Approximate values: calculated results with some random noise added.

According to approximate r2SCAN+rVV10 with HSE06 band edges, the valence band lineup (BiOI measured from GeS) for monolayer GeS stacked on monolayer BiOI (remark: this method failed a lab check: barrier for holes) equals about -0.90 eV.
Using approximate r2SCAN+rVV10 with HSE06 band edges, we find that the valence band lineup (SnS measured from CaI2) for monolayer CaI2 stacked on monolayer SnS (remark: this method failed a lab check: barrier for holes) is 1.8 eV.
Estimated valence band lineup (CdCl2 measured from CaFI) for CaFI on CdCl2 (remark: this method failed a lab check: barrier for holes) (approximate r2SCAN+rVV10 with HSE06 band edges): -1.74 eV.
At the approximate r2SCAN+rVV10 with HSE06 band edges level, the valence band lineup (Mo0.75W0.25S2 measured from PtTeSe) for monolayer PtTeSe stacked on monolayer MoxW1−xS2 (x = 0.75) (remark: this method failed a lab check: barrier for holes) is about -0.4 eV.
Within the approximate r2SCAN+rVV10 with HSE06 band edges approximation, the valence band lineup (WTeSe measured from WSeTe) for monolayer WSeTe stacked on monolayer WTeSe (remark: this method failed a lab check: barrier for holes) takes the value about -0.17 eV.
In the case of monolayer GaSe stacked on monolayer MoxW1−xSe2 (x = 0.5) (remark: this method failed a lab check: barrier for holes), the valence band lineup (Mo0.5W0.5Se2 measured from GaSe) from approximate r2SCAN+rVV10 with HSE06 band edges is 1.02 eV.
With exchange and correlation described by approximate r2SCAN+rVV10 with HSE06 band edges, the valence band lineup (Ca(OH)2 measured from LaOBr) for monolayer LaOBr stacked on monolayer Ca(OH)2 (remark: this method failed a lab check: barrier for holes) is about 1.73 eV.
Here the valence band lineup (antimonene measured from phosphorene) for monolayer phosphorene stacked on monolayer antimonene (remark: this method failed a lab check: barrier for holes) is given by approximate r2SCAN+rVV10 with HSE06 band edges as about 0.58 eV.
For a system consisting of monolayer GaS stacked on monolayer WSeTe (remark: this method failed a lab check: barrier for holes), the approximate r2SCAN+rVV10 with HSE06 band edges valence band lineup (WSeTe measured from GaS) is 2.23 eV.
Checked the approximate r2SCAN+rVV10 with HSE06 band edges valence band lineup (GaS measured from PtTeS) for PtTeS on GaS (remark: this method failed a lab check: barrier for holes) and got about 0.28 eV.
For monolayer GaS stacked on monolayer BiI3 (remark: this method failed a lab check: barrier for holes), we find the approximate r2SCAN+rVV10 with HSE06 band edges valence band lineup (BiI3 measured from GaS) to be -0.36 eV.
For monolayer GeS stacked on monolayer HfS2 (remark: this method failed a lab check: barrier for holes), the valence band lineup (HfS2 measured from GeS) expected from approximate r2SCAN+rVV10 with HSE06 band edges is -1.63 eV.
Result for Cu2WS4 on MoTe2 (remark: this method failed a lab check: barrier for holes), approximate r2SCAN+rVV10 with HSE06 band edges level, valence band lineup (MoTe2 measured from Cu2WS4): 1.03 eV.
